Calculated results with some random noise added

Within approximate HSE06, one Al atom in place of a host Si atom and S at a site normally held by O side by side in quartz (SiO2) [P3221] is found to have a transition level above valence band (+2/+1) of 1.63 eV.
Within approximate HSE06, a Ga vacancy in β-Ga2O3 (remark: v_Ga(+2) can rearrange into a lower defect; the host may rearrange around v_Ga(+2); v_Ga(+1) can rearrange into a lower defect; the host may rearrange around v_Ga(+1); v_Ga can rearrange into a lower defect) is found to have a position of the +2/+1 level above the VBM of 0.54 eV.
The Al_Hf-Sc_Hf pair in HfO2 [Pca21] was studied in approximate HSE06 (remark: the host may rearrange around Al_Hf–Sc_Hf(0)), where its reaction energy gain for Al_Hf(0) + Sc_Hf(0) → Al_Hf–Sc_Hf(0) equals 1.68 eV.
Within approximate HSE06, substitutional fluorine on the oxygen sublattice next to nitrogen on the oxygen site in rutile GeO2 (remark: F_O–N_O(+6) may not be converged; F_O–N_O(+4) may not be converged; the host may rearrange around F_O–N_O(+6)) is found to have a +6/+4 level relative to the VBM of -0.01 eV.